crystal, theory, remark, reversible work of separation per unit interface area [J/m²]
bilayer AgTe, ML-r²SCAN+rVV10, this method failed a lab check, 0.366
ZrSiTe3 homobilayer, ML-r²SCAN+rVV10, this method failed a lab check, 0.305
V2NiSe4 homobilayer, ML-r²SCAN+rVV10, this method failed a lab check, 0.375
WCu2Se4 homobilayer, ML-r²SCAN+rVV10, this method failed a lab check, 0.311
bilayer SiAs, ML-r²SCAN+rVV10, this method failed a lab check, 0.257
Mg2Al2S5 homobilayer, ML-r²SCAN+rVV10, this method failed a lab check, 0.246
TiVTe4 homobilayer, ML-r²SCAN+rVV10, this method failed a lab check, 0.362
TaFeSe3 homobilayer, ML-r²SCAN+rVV10, this method failed a lab check, 0.314
Sr2CuO2Br2 homobilayer, ML-r²SCAN+rVV10, this method failed a lab check, 0.297
YPSe3 homobilayer, ML-r²SCAN+rVV10, this method failed a lab check, 0.241
bilayer ReK2Cl6, ML-r²SCAN+rVV10, this method failed a lab check, 0.233
IrNiS4 homobilayer, ML-r²SCAN+rVV10, this method failed a lab check, 0.647
AuBr homobilayer, ML-r²SCAN+rVV10, this method failed a lab check, 0.255
VCd homobilayer, ML-r²SCAN+rVV10, this method failed a lab check, 0.411
bilayer MgThTeS6, ML-r²SCAN+rVV10, this method failed a lab check, 0.291
TaPd2Te3 homobilayer, ML-r²SCAN+rVV10, this method failed a lab check, 0.367
bilayer CrSiTe3, ML-r²SCAN+rVV10, this method failed a lab check, 0.274
SiSb2Te4 homobilayer, ML-r²SCAN+rVV10, this method failed a lab check, 0.329
OsNiTe4 homobilayer, ML-r²SCAN+rVV10, this method failed a lab check, 0.587
VSiTe3 homobilayer, ML-r²SCAN+rVV10, this method failed a lab check, 0.290
bilayer BiSe3, ML-r²SCAN+rVV10, this method failed a lab check, 0.335
Mg2Fe2Se5 homobilayer, ML-r²SCAN+rVV10, this method failed a lab check, 0.299
HfNCl homobilayer, ML-r²SCAN+rVV10, this method failed a lab check, 0.251
KAlI4O12 homobilayer, ML-r²SCAN+rVV10, this method failed a lab check, 0.707